Properties predicted by machine learning for real and hypothetical materials (not simulated directly):

C15H19AgClN3O [P-1]; ML-r2SCAN+rVV10; VB1–VB2 splitting: 0.070 eV
Cs8Rb4As3I2Br [P-1]; ML-r2SCAN+rVV10; VB1–VB2 splitting: 0.007 eV
K3Ga2(PO4)3 [Pna21]; ML-r2SCAN meta-GGA; VB1–VB2 splitting: 0.000 eV
Mg2PbP2O7 [P-1]; ML-r2SCAN meta-GGA; VB1–VB2 splitting: 0.063 eV
CaSiAs3 [Pna21]; ML-r2SCAN meta-GGA; VB1–VB2 splitting: 0.003 eV
Cs3AgCe2Se6 [C2/m]; ML-r2SCAN+rVV10; VB1–VB2 splitting: 0.073 eV
Cs2HfSeS2 [C2/m]; ML-r2SCAN meta-GGA; VB1–VB2 splitting: 0.054 eV
K3La2YS6 [C2/m]; ML-r2SCAN+rVV10; VB1–VB2 splitting: 0.000 eV